Estimates for ideal, clean interfaces

1. Fm-3m Ag(110) on Ibam Ba2ZnSb2(110): surrogate r2SCAN+rVV10 (remark: this method failed a lab check: work of separation) ideal work of separation 1.1 J/m²
2. TaN(10-10) [P-62m]/MgNb2O6(100) junction: surrogate r2SCAN+rVV10 (remark: this method failed a lab check: work of separation) ideal work of separation 2.8 J/m²
3. Fe3Al(100)/ZnSb2O6(100) junction: surrogate r2SCAN+rVV10 (remark: this method failed a lab check: work of separation) ideal work of separation 3.2 J/m²
4. ThRh3(110)/YScO3(001) junction: surrogate r2SCAN+rVV10 (remark: this method failed a lab check: work of separation) ideal work of separation 2.2 J/m²
5. tetragonal YSi2(101)/LaNbO4(010) junction: surrogate r2SCAN+rVV10 (remark: this method failed a lab check: work of separation) ideal work of separation 1 J/m²
6. Im-3m Li(100) on R-3m KErS2(10-14): surrogate r2SCAN+rVV10 (remark: this method failed a lab check: work of separation) ideal work of separation 0.9 J/m²
7. Ca(111)/fluorite-structured ThO2(111): surrogate r2SCAN+rVV10 (remark: this method failed a lab check: a work of adhesion's change between two substrates) ideal work of separation 1 J/m²
8. Ce(001) on LaOCl(001) (matlockite structure): surrogate r2SCAN+rVV10 (remark: this method failed a lab check: a work of adhesion's change between two substrates) ideal work of separation 0.8 J/m²